# Approximate values from a learned model for known or invented materials (not simulated directly)

1. MgZr6Sn2 (P-62m, No. 189): ML-r2SCAN meta-GGA plasma frequency ω_p 2.7 eV
2. La6Rh5 (Pnnm, No. 58): ML-r2SCAN meta-GGA plasma frequency ω_p 2.4 eV
3. YMg4Sc3Ni4 (P2, No. 3): ML-r2SCAN meta-GGA plasma frequency ω_p 2.9 eV
4. K3Pt2S4 (Cmcm): ML-r2SCAN+rVV10 plasma frequency ω_p 1.2 eV
5. Cs4ZnFeCl12 (R3m, No. 160): ML-r2SCAN+U+rVV10 plasma frequency ω_p 0.7 eV
6. Mg3Cu2Zn7 (C2/m, No. 12): ML-r2SCAN meta-GGA plasma frequency ω_p 6.0 eV
7. Ac24Hf2InTe12As3P10 (Pm, No. 6): ML-r2SCAN+rVV10 plasma frequency ω_p 1.7 eV
8. Zr5Al3C (P6_3/mcm, No. 193): ML-r2SCAN meta-GGA plasma frequency ω_p 2.9 eV
9. CaMg11Ag (C2/m, No. 12): ML-r2SCAN meta-GGA plasma frequency ω_p 5.1 eV
10. Mn10C7 (C2/m, No. 12): ML-r2SCAN meta-GGA plasma frequency ω_p 2.1 eV
11. LaIrPdSnSb (P4/nmm, No. 129): ML-r2SCAN meta-GGA plasma frequency ω_p 4.1 eV
12. V2Ni2Pd (P4/mbm, No. 127): ML-r2SCAN meta-GGA plasma frequency ω_p 2.8 eV